Machine-learning estimates, not calculations

wurtzite BeO (P6₃mc), Ti atom occupying a Be lattice site neighboring a Zn atom occupying a Be lattice site
functional: ML-estimated hybrid DFT (HSE06)
binding energy Eb for neutral defects (> 0 is attractive): 0.32 eV

HfO₂ (Pca2₁), B atom occupying a Hf lattice site neighboring an Y atom occupying a Hf lattice site
functional: estimated hybrid DFT (HSE06)
binding energy Eb for B_Hf (q = -3) + Y_Hf (q = -1) ⇌ (B_Hf–Y_Hf) (q = -4) (> 0 is attractive): -0.17 eV

MgO (Fm-3m), interstitial Cl next to interstitial N
functional: surrogate hybrid DFT (HSE06)
remark: shallow levels aren't counted
charge-state transition level (+2/+3) under the CBM: 6.32 eV

beta-Ga2O3 (C2/m), Na on Ga's site next to Ti on Ga's site
functional: ML-hybrid DFT (HSE06)
remark: shallow levels aren't counted
charge-state transition level (-1/0) referenced to the VBM: 1 eV